ML estimates for known or invented materials (not simulated directly)

Task: estimate the ML-r2SCAN+rVV10 with HSE06 band edges result for a 3C-Ag(110) contact to tetragonal Th$_{2}$N$_{2}$Te(103) (remark: this method failed a lab check).
Answer: n-type Schottky barrier 1.1 eV

Q: What does ML-r2SCAN+rVV10 with HSE06 band edges give for a B2 TmTl(110) contact to orthorhombic InGaN$_{2}$(010) [wurtzite (10-10)] (remark: this method failed a lab check; 4f levels left out)?
A: The n-type Schottky barrier is -0.1 eV.

Task: estimate the ML-r2SCAN+rVV10 with HSE06 band edges result for P63/mmc Er(10-10) on R-3m Bi4O3(01-15) (remark: this method failed a lab check; 4f levels left out).
Answer: n-type Schottky barrier -0.1 eV

Task: estimate the ML-r2SCAN+rVV10 with HSE06 band edges result for a tetragonal TaMoN(001) contact to wolframite-type indium niobate (110) (remark: this method failed a lab check).
Answer: n-type Schottky barrier 0.8 eV

Q: What does ML-r2SCAN+rVV10 with HSE06 band edges give for a tetragonal tin(100) contact to orthorhombic perovskite barium titanate (100) (remark: this method failed a lab check)?
A: The n-type Schottky barrier is 0.3 eV.

Q: What does ML-r2SCAN+rVV10 with HSE06 band edges give for Pm-3m YMg(111) on Fd-3m C(111) (remark: this method failed a lab check)?
A: The n-type Schottky barrier is 4.0 eV.

Task: estimate the ML-r2SCAN+rVV10 with HSE06 band edges result for P4/mmm SrNb4O6(001) on R-3m KLaS2(10-14) (remark: this method failed a lab check).
Answer: n-type Schottky barrier 1.0 eV

Task: estimate the ML-r2SCAN+rVV10 with HSE06 band edges result for a face-centered cubic palladium(111) contact to orthorhombic potassium aurate (010) (remark: this method failed a lab check).
Answer: n-type Schottky barrier 1.9 eV

Task: estimate the ML-r2SCAN+rVV10 with HSE06 band edges result for an orthorhombic dinickel silicide (101) contact to hexagonal cadmium sulfide (10$\bar{1}$0) (remark: this method failed a lab check).
Answer: n-type Schottky barrier 0.4 eV

Task: estimate the ML-r2SCAN+rVV10 with HSE06 band edges result for a cubic SrTl(100) contact to tetragonal Ba$_{2}$ZnN$_{2}$(001) (remark: this method failed a lab check).
Answer: n-type Schottky barrier 0.5 eV

Q: What does ML-r2SCAN+rVV10 with HSE06 band edges give for a tetragonal molybdenum monoboride (001) contact to monoclinic zinc diarsenide (100) (remark: this method failed a lab check)?
A: The n-type Schottky barrier is 0.4 eV.

Task: estimate the ML-r2SCAN+rVV10 with HSE06 band edges result for a face-centered cubic gold(100) contact to cubic argon(111), fit 4 (remark: this method failed a lab check).
Answer: n-type Schottky barrier 4.1 eV